Machine-learning estimates, not calculations

compound	method	remark	result
cubic ZrO2(111) with a trigonal ZrTe2(0001) overlayer	estimated r2SCAN+rVV10	this method failed a lab check: work of separation	ideal work of separation (W_sep) 0.28 J m-2
tetragonal ZnGeAs2(110) with a tetragonal TiH2(101) overlayer	estimated r2SCAN+rVV10	this method failed a lab check: work of separation	ideal work of separation (W_sep) 1.22 J m-2
hexagonal K3As(0001) with a rhombohedral Al6Ge5(10-11) overlayer	estimated r2SCAN+rVV10	-	ideal work of separation (W_sep) 1.03 J m-2
tetragonal K2HgO2(110) with a SiO2(110) (I-42d) overlayer	estimated r2SCAN+rVV10	-	ideal work of separation (W_sep) 1.3 J m-2
Fm-3m Cu(111) on P4/nmm CuMnAs(001)	estimated r2SCAN+rVV10	-	ideal work of separation (W_sep) 3.21 J m-2
Cu(001) deposited on fluorite-type CaF2(110)	estimated r2SCAN+rVV10	this method failed a lab check: a work of adhesion's change between two substrates	separation work 0.53 J m-2
cubic TiIr3(110) with a hexagonal WC(10-10) overlayer	estimated r2SCAN+rVV10	-	ideal work of separation (W_sep) 5.21 J m-2
body-centered cubic Li(110) with a hexagonal Ho(0001) overlayer	estimated r2SCAN+rVV10	-	ideal work of separation (W_sep) 1.53 J m-2
rhombohedral CsICl2(01-12) with a D0a Cu3Al(100) overlayer	estimated r2SCAN+rVV10	this method failed a lab check: work of separation	ideal work of separation (W_sep) 0.87 J m-2
Im-3m Nb(110) on I4/mcm W5Si3(101)	estimated r2SCAN+rVV10	-	ideal work of separation (W_sep) 4.52 J m-2
La(111) deposited on Si3N4(10−10) (β-silicon nitride type)	estimated r2SCAN+rVV10	this method failed its lab check	separation work 2.61 J m-2
tetragonal Ta2Si(101) with a hexagonal Nb4AlC3(0001) overlayer	estimated r2SCAN+rVV10	-	ideal work of separation (W_sep) 4.35 J m-2
Pmc21 AlInN2(110) [wurtzite (10-10)] on I4/mmm Sr4P2O(110)	estimated r2SCAN+rVV10	-	ideal work of separation (W_sep) 1.18 J m-2
trigonal CaMg2N2(10-11) with a body-centered cubic K(110) overlayer	estimated r2SCAN+rVV10	this method failed a lab check: work of separation	ideal work of separation (W_sep) 0.31 J m-2
orthorhombic ZnCl2(100) with a t-ZrO2(101) overlayer	estimated r2SCAN+rVV10	-	ideal work of separation (W_sep) 0.97 J m-2
cubic BaMoO3(110) with a hexagonal Ta3AlC2(0001) overlayer	estimated r2SCAN+rVV10	-	ideal work of separation (W_sep) 2.68 J m-2
cubic Fe(100) with a cubic Co2MnGa(110) overlayer	estimated r2SCAN+rVV10	-	ideal work of separation (W_sep) 4.64 J m-2
high-temperature BaGeO3(001) with a body-centered cubic Mo(100) overlayer	estimated r2SCAN+rVV10	this method failed a lab check: work of separation	ideal work of separation (W_sep) 1.18 J m-2
half-Heusler YPtSb(110) with a tetragonal BAsO4(100) overlayer	estimated r2SCAN+rVV10	-	ideal work of separation (W_sep) 1.08 J m-2
rhombohedral LiPb(11-20) with a CsCl-type HoMg(100) overlayer	estimated r2SCAN+rVV10	-	ideal work of separation (W_sep) 1.67 J m-2
I41/amd WB(001) on P42/mnm ZnSb2O6(100)	estimated r2SCAN+rVV10	this method failed a lab check: work of separation	ideal work of separation (W_sep) 2.04 J m-2
cubic Nb3Ge(110) with a cubic VN(100) overlayer	estimated r2SCAN+rVV10	-	ideal work of separation (W_sep) 3.29 J m-2
rutile-type CoF2(101) with a tetragonal InBi(102) overlayer	estimated r2SCAN+rVV10	this method failed a lab check: work of separation	ideal work of separation (W_sep) 0.51 J m-2
tetragonal CuAlSe2(110) with a cubic LaPt2(110) overlayer	estimated r2SCAN+rVV10	this method failed a lab check: work of separation	ideal work of separation (W_sep) 1.81 J m-2